{"formula": "Sr3Hf3ScN3", "sg": "Cmm2, No. 35", "xc": "ML-DFT-r2SCAN", "shear modulus [GPa]": 28.0}